formula, symmetry, case, theory, remark, result
ZnThAs2, Pna21, -, ML-DFT-r2SCAN, -, "isotope-pure κ_ph at T = 300 K, averaged over directions (BTE, r2SCAN) 2.18 W/(m K)"
ω-hafnium, -, dilute solid solution of rhenium, ML-DFT-r2SCAN, -, solution energy relative to the elemental solute 0.80 eV
(100) monoclinic tungsten(VI) oxide surface, "C2, no. 5", -, ML-DFT-r2SCAN, -, ionisation energy 8.20 eV
triclinic In₃HfF₇, "P1, no. 1", -, ML-r2SCAN and r2SCAN+rVV10, -, ε_∞ 3.94
"SrTi₀.₅Zr₀.₅O₃/Sr₀.₅Ba₀.₅HfO₃ heterojunction, (001) orientation, at the in-plane lattice constant of Ba₀.₅Pb₀.₅ZrO₃", -, -, an ML model of a dielectric-dependent hybrid + spin-orbit coupling, this method failed a lab check, conduction band offset of Ba₀.₅Sr₀.₅HfO₃ with respect to SrZr₀.₅Ti₀.₅O₃ 1.27 eV
"KSb₀.₅Nb₀.₅O₃/LaScO₃ heterojunction, (001) orientation, at the in-plane lattice constant of KNb₀.₅Sb₀.₅O₃", -, -, an ML model of a dielectric-dependent hybrid + spin-orbit coupling, this method failed a lab check, valence band offset of KNb₀.₅Sb₀.₅O₃ with respect to LaScO₃ -0.36 eV
Cu host with Te solute at T = 750 K, -, -, ML-DFT-r2SCAN, -, free energy of solute segregation to grain boundaries -0.92 eV
orthorhombic CdBeTe₂, "Pca2₁, no. 29", chlorine atom occupying a tellurium lattice site (ClTe), ML-DFT-HSE06, further charges may be stable, trap level E_t − E_v (+/0) 1.90 eV
monoclinic Ba₃Zn₂As₂Sn₂, "C2/m, no. 12", -, ML-r2SCAN+rVV10, -, modulus of elasticity in shear 25.5 GPa
cubic VIrBe₄, "F4̄3m, no. 216", -, ML-DFT-r2SCAN, -, modulus of elasticity in shear 165 GPa
(105) orthorhombic Zr₂NbC₃ surface, "Immm, no. 71", -, ML-DFT-r2SCAN, -, WF 3.43 eV
hexagonal Sc₂O₂S (0001) on a tetragonal BaTiO₃ (100) substrate, -, -, ML-r2SCAN+rVV10 with HSE06 band edges, -, valence band offset of Sc₂O₂S with respect to BaTiO₃ 1.22 eV
orthorhombic NiSi (001)/orthorhombic InBr (010) interface, -, -, ML-r2SCAN+rVV10, this method failed a lab check, ideal work of separation 0.76 J/m²
cubic Rb₂NaPO₄, "P2₁3, no. 198", -, ML-r2SCAN+U, -, m_h* 19.6 m0
(0001) trigonal LiHfSe₂ surface, "P3̄m1, no. 164", -, ML-DFT-r2SCAN, -, WF 1.86 eV
La5Ba2, C2/c, "neutral Ba vacancy, Ba-rich", ML-DFT-r2SCAN, -, defect formation enthalpy ΔH_f 1.25 eV